| formula | symmetry | case | theory | result |
|---|---|---|---|---|
| Sc₆Al₂Ag₂S₁₃ | R-3m | at a temperature of 300 K | ML-r2SCAN+rVV10 | isotopically pure lattice thermal conductivity 1.84 W/m·K |
| Tm₃Ag₃Sb₄ | I-43d | temperature: 300 | ML-r²SCAN | directionally averaged lattice thermal conductivity κ_l at 300 K for a monoisotopic composition (Peierls–Boltzmann equation, r2SCAN) 0.95 W/m·K |
| BaPb₃Se₄ | Cmmm | - | ML-r2SCAN+rVV10 | directionally averaged lattice thermal conductivity κ_l at 300 K for a monoisotopic composition (Peierls–Boltzmann equation, r2SCAN) 1.12 W/m·K |
| RhAs₂ | P4₁2₁2 | at a temperature of 300 K | ML-r²SCAN | isotopically pure lattice thermal conductivity 20.5 W/m·K |